Surrogate-model predictions

Q: What does ML-r2SCAN+rVV10 give for the P4/mcc TaTe4 (110)/P4/mbm Hf3Si2 (100) interface?
A: The W_sep is 2.11 J/m^2.

Task: estimate the ML-r2SCAN+rVV10 result for the Pm-3m ThRh3 (111)/I41/amd Sn (100) interface.
Answer: W_sep 3 J/m^2

Task: estimate the ML-r2SCAN+rVV10 result for the R-3 SbI3 (10-11)/Fd-3m MgSc2S4 (100) interface.
Answer: W_sep 0.65 J/m^2

Q: What does ML-r2SCAN+rVV10 give for the P6422 TaSi2 (10-10)/Fm-3m Rh2P (100) interface?
A: The W_sep is 5.22 J/m^2.